Estimates from a network trained on simulations (not simulated directly).

With ML-DFT-r2SCAN, we obtain for MgFe2Se3S (Fd-3m) a universal elastic anisotropy index of 0.64. With ML-DFT-r2SCAN, we obtain for BaLaIn6 (Pmm2) a universal elastic anisotropy index of 1.05. Calculations on Mg2Ni3B6 (Cmmm, No. 65) with ML-DFT-r2SCAN yield a universal elastic anisotropy index of 0.247. Calculations on Sc3CrCo6 (Immm, No. 71) with ML-DFT-r2SCAN yield a universal elastic anisotropy index of 1.03. With ML-DFT-r2SCAN, we obtain for MgTiF6 (magnesium fluorotitanate) (P312, No. 149) a universal elastic anisotropy index of 0.84. Calculations on TbInGeAu (Cmcm) with ML-DFT-r2SCAN yield a universal elastic anisotropy index of 0.41. With ML-DFT-r2SCAN, we obtain for Ca5IrIn4 (P4/mmm, No. 123) a universal elastic anisotropy index of 2.46. Calculations on ordered CeI0.5Cl2.5 (Pm, No. 6) with ML-r²SCAN+rVV10 yield a universal elastic anisotropy index of 1.25. With ML-DFT-r2SCAN, we obtain for Cu6Ga (R-3) a universal elastic anisotropy index of 2.53. Calculations on CoNb2 (P4/mmm, No. 123) with ML-DFT-r2SCAN yield a universal elastic anisotropy index of 0.41. With ML-DFT-r2SCAN, we obtain for Co7Pt3 (Amm2, No. 38) a universal elastic anisotropy index of 0.91. With ML-r²SCAN+rVV10, we obtain for ZnScInSe4 (C2, No. 5) a universal elastic anisotropy index of 0.76. Calculations on MnCo5S8 (F-43m, No. 216) with ML-DFT-r2SCAN yield a universal elastic anisotropy index of 0.099. Calculations on Pt6ScO8 (Fm-3m, No. 225) with ML-DFT-r2SCAN yield a universal elastic anisotropy index of 0.64. Calculations on Li3Ir2Sn3 (P-62m, No. 189) with ML-DFT-r2SCAN yield a universal elastic anisotropy index of 0.50. With ML-r²SCAN+U, we obtain for FeSb3O6 (R3c, No. 161) a universal elastic anisotropy index of 2.22. With ML-DFT-r2SCAN, we obtain for TiFeGa (P63/mmc) a universal elastic anisotropy index of 0.60. Calculations on C11F11NO5Cd (P-1, No. 2) with ML-r²SCAN+rVV10 yield a universal elastic anisotropy index of 4.1. With ML-DFT-r2SCAN, we obtain for Ca2Ni3PtGe4 (P-4m2, No. 115) a universal elastic anisotropy index of 0.55. Calculations on TiAl3 (P63/mmc) with ML-DFT-r2SCAN yield a universal elastic anisotropy index of 0.101. Calculations on AgPF6 (silver(I) hexafluorophosphate) (Fm-3m, No. 225) with ML-DFT-r2SCAN yield a universal elastic anisotropy index of 10.1. Calculations on Ag2SbSeS2 (Cmc21) with ML-r²SCAN+rVV10 yield a universal elastic anisotropy index of 1.68. With ML-DFT-r2SCAN, we obtain for La2GeSe5 (P21/c) a universal elastic anisotropy index of 0.42. With ML-DFT-r2SCAN, we obtain for BaMn3Pt3 (Pm-3n, No. 223) a universal elastic anisotropy index of 0.41.